Machine-learning estimates, not calculations

formula, system, method, remark, result
4H-SiC, In on C's site next to N on C's site, estimated HSE06, -, binding energy (positive if they attract) (Fermi level at mid-gap) 0.82 eV
monoclinic HfO2, nearest-neighbour pair of Ca substituting for Hf and an interstitial Fe atom, ML-HSE06, shallow levels aren't counted, energy of the +1/0 transition above the valence band top 2.45 eV